Output of a DFT surrogate (not calculations):

BaFe2Co2Ag2SnB (P4/nmm) by ML-HSE06 hybrid DFT => estimated band gap 0.00 eV
HfTiMoAu (P4mm) by ML-HSE06 hybrid DFT => estimated band gap 0.00 eV